Approximate values from a learned model for real and hypothetical materials (not calculations)

ML-DFT (r2SCAN) predicts that Ni1 W1 Zr2 (P2/m) has an imaginary part of the dielectric function at 633 nm of 25.8.

ML-DFT (r2SCAN) predicts that Cu2 Mg3 Ni4 Sb4 Sc11 (I-43m) has an imaginary part of the dielectric function at 633 nm of 16.0.

ML-r²SCAN+rVV10 predicts that Cu1 Tb1 Y1 (I4mm) has an imaginary part of the dielectric function at 633 nm of 13.5.

ML-DFT (r2SCAN) gives Au6 Cu6 Ti1 (Immm) an imaginary part of the dielectric function at 633 nm of 20.3.

ML-DFT (r2SCAN) predicts that Co2 Ga2 La3 (Immm) has an imaginary part of the dielectric function at 633 nm of 20.1.

ML-DFT (r2SCAN) gives Sn4IrZn3 (Pmm2) an imaginary part of the dielectric function at 633 nm of 25.9.

ML-DFT (r2SCAN) predicts that LiScMg2P2 (P-3m1) has an imaginary part of the dielectric function at 633 nm of 6.2.

ML-r²SCAN+rVV10 gives O5 Pa9 Sb5 (P4/n) an imaginary part of the dielectric function at 633 nm of 12.5.